Estimates from a network trained on simulations for known or invented materials (not simulated directly):

| Crystal | Symmetry | Theory | Optical reflectivity R at 633 nm [%] |
|---|---|---|---|
| BaOs2B2 | Fddd | ML-r2SCAN | 43.8 |
| Ba<sub>6</sub>Sr<sub>2</sub>Mg<sub>24</sub>Sn<sub>3</sub> | Cm, monoclinic | ML-r2SCAN | 64.4 |
| TiNi2P2 | P-3m1 | ML-r2SCAN | 49.9 |
| ZrNi2Pt | P4/mmm | ML-r2SCAN | 63.7 |
| Os<sub>3</sub>Pu<sub>4</sub>P<sub>4</sub> | Immm, orthorhombic | ML-r2SCAN | 50.1 |
| Sc<sub>3</sub>Hf<sub>4</sub> | P6<sub>3</sub>/m, hexagonal | ML-r2SCAN | 52.4 |
| AuCuZn<sub>6</sub> | C2/m, monoclinic | ML-r2SCAN | 73.0 |
| LaRhH<sub>5</sub> | C2/c, monoclinic | ML-r2SCAN | 22.4 |
| AgAlZnPd | F-43m, cubic | ML-r2SCAN | 85.7 |
| HfTa<sub>2</sub> | P6/mmm, hexagonal | ML-r2SCAN | 57.0 |
| NaCa4 | I4/m | ML-r2SCAN | 82.0 |
| LaSr<sub>2</sub>Pt<sub>4</sub>Pd | R-3m, rhombohedral | ML-r2SCAN | 53.6 |